We used a machine-learned model to estimate what the named method would give for every value below; these are not calculations or measurements. Some random noise has been added.

Note that the ML-predicted HSE06 vacancy-dopant cluster binding energy (amount by which the neutral cluster lies below all its isolated neutral parts) for the vacancy-dopant cluster Te2Sn2V in germanium is about 5.6 eV.
The entry for Li at an interstitial site paired with interstitial S at nearest-neighbour distance in silicon records the ML-predicted HSE06 binding energy (neutral pair relative to its separate neutral parts, positive if bound) as about 0.6 eV.
ML-predicted HSE06 puts the binding energy (drop in energy from two distant neutral defects to one neutral pair) for one Te atom in place of a host Ge atom in the first coordination shell of one Au atom in place of a host Ge atom in germanium at about 1.8 eV.
For reference, the ML-predicted HSE06 neutral-pair binding energy for a complex of the Bi-on-Si substitution and one Y atom in place of a host Ge atom at nearest-neighbour separation in SiGe, ordered as zinc blende (the real alloy is random) is about 2.2 eV.
For reference, the ML-predicted HSE06 pair binding energy (energy of the isolated neutral defects minus that of the neutral pair) for Au occupying one Si site and an interstitial Co atom on neighbouring sites in SiGe is about 1.03 eV.
Applied to silicon containing one Pt atom in an interstitial position attached to a complex of one vacancy and two Be on adjoining lattice sites, ML-predicted HSE06 gives the sequential binding energy (energy with which the preformed neutral cluster holds one further neutral interstitial) as 4.2 eV.
In ML-predicted HSE06, the pair stabilization energy (energy saved by combining two neutral defects into a neutral complex) associated with the first-neighbour pair formed by Y on the Ge sublattice and a single Br atom replacing Ge in Ge (Fd-3m) is about 2.9 eV.
